# Values estimated by a neural network for possibly hypothetical materials (not first-principles results)

- amorphous Fe52Al33Si15 oxide: ML-r2SCAN (remark: a learned potential made the glass) zero-frequency dielectric constant 10.1
- melt-quenched amorphous tungsten zirconium oxynitride (Zr/(W+Zr) = 0.46, N/(N+O) = 0.34): ML-r2SCAN (remark: a learned potential made the glass) zero-frequency dielectric constant 21.0
- melt-quenched amorphous Al0.57In0.43O1.5: ML-r2SCAN (remark: a learned potential made the glass) zero-frequency dielectric constant 11.7
- amorphous Fe46Ga35Hf14Y5 oxynitride with 23% N: ML-r2SCAN (remark: a learned potential made the glass) zero-frequency dielectric constant 15.7
- melt-quenched amorphous Ta0.77Hf0.13Si0.1O2.39: ML-r2SCAN (remark: a learned potential made the glass) zero-frequency dielectric constant 16.1
- amorphous Ta22Se54S24: ML-r2SCAN (remark: a learned potential made the glass) zero-frequency dielectric constant 13.3
- amorphous Al55Ge35Zn10 oxide: ML-r2SCAN (remark: a learned potential made the glass) zero-frequency dielectric constant 9.0
- melt-quenched amorphous As0.42P0.18Se0.1S0.3: ML-r2SCAN (remark: a learned potential made the glass) zero-frequency dielectric constant 11.3
- melt-quenched amorphous tantalum aluminum niobium oxynitride (Al/(Ta+Al+Nb) = 0.46, Nb/(Ta+Al+Nb) = 0.05, N/(N+O) = 0.07): ML-r2SCAN (remark: a learned potential made the glass) zero-frequency dielectric constant 14.0
- amorphous Hf87Mg13 oxynitride with 6% N: ML-r2SCAN (remark: a learned potential made the glass) zero-frequency dielectric constant 19.3
- amorphous Mg97Y3 oxide: ML-r2SCAN (remark: a learned potential made the glass) zero-frequency dielectric constant 10.3
- melt-quenched amorphous Te0.5Y0.43P0.07O1.82: ML-r2SCAN (remark: a learned potential made the glass) zero-frequency dielectric constant 16.0
- melt-quenched amorphous Sr0.64Al0.31Y0.05O1.18: ML-r2SCAN (remark: a learned potential made the glass) zero-frequency dielectric constant 12.4
- melt-quenched amorphous Hf0.44Ta0.42Al0.14O2.14: ML-r2SCAN (remark: a learned potential made the glass) zero-frequency dielectric constant 17.0
- melt-quenched amorphous Ta0.7Ti0.3O2.35: ML-r2SCAN (remark: a learned potential made the glass) zero-frequency dielectric constant 21.7
- melt-quenched amorphous Hf0.63P0.25Bi0.12O2.065: ML-r2SCAN (remark: a learned potential made the glass) zero-frequency dielectric constant 14.2
- melt-quenched amorphous Si0.53Al0.25Zr0.22O1.875: ML-r2SCAN (remark: a learned potential made the glass) zero-frequency dielectric constant 7.19
- melt-quenched amorphous Zn0.66Ga0.17In0.17O1.17: ML-r2SCAN (remark: a learned potential made the glass) zero-frequency dielectric constant 13.0
- melt-quenched amorphous Ti0.83La0.17O1.92: ML-r2SCAN (remark: a learned potential made the glass) zero-frequency dielectric constant 30.6
- melt-quenched amorphous Ga0.26Se0.25S0.49: ML-r2SCAN (remark: a learned potential made the glass) zero-frequency dielectric constant 9.6
- melt-quenched amorphous Nb0.52C0.48 (mass density 2.342 g cm⁻³): ML-r2SCAN (remark: a learned potential made the glass) zero-frequency dielectric constant 16.3
- amorphous S22Mg25Se53: ML-r2SCAN (remark: a learned potential made the glass) zero-frequency dielectric constant 9.7
- amorphous Te63F18Mo12O7 at 2.217 g/cm³: ML-r2SCAN (remark: a learned potential made the glass) zero-frequency dielectric constant 25.1
- melt-quenched amorphous In0.48Si0.31Zn0.21O1.55: ML-r2SCAN (remark: a learned potential made the glass) zero-frequency dielectric constant 11.3
- amorphous Si69B15Zn11P5 oxide: ML-r2SCAN (remark: a learned potential made the glass) zero-frequency dielectric constant 4.32
- melt-quenched amorphous Al0.24Te0.61S0.15: ML-r2SCAN (remark: a learned potential made the glass) zero-frequency dielectric constant 19.9
- melt-quenched amorphous Te0.69Ge0.21Sr0.1O1.9: ML-r2SCAN (remark: a learned potential made the glass) zero-frequency dielectric constant 17.2
- amorphous Zr51Sr49 oxide: ML-r2SCAN (remark: a learned potential made the glass) zero-frequency dielectric constant 17.0
- melt-quenched amorphous Ag0.17Ti0.11Se0.72: ML-r2SCAN (remark: a learned potential made the glass) zero-frequency dielectric constant 19.4
- amorphous Ti58Nb35Ba7 oxide: ML-r2SCAN (remark: a learned potential made the glass) zero-frequency dielectric constant 27.4
- melt-quenched amorphous Zn0.8In0.1Zr0.1O1.15: ML-r2SCAN (remark: a learned potential made the glass) zero-frequency dielectric constant 14.4
- amorphous Ga81Ba11Pb8 oxide: ML-r2SCAN (remark: a learned potential made the glass) zero-frequency dielectric constant 12.1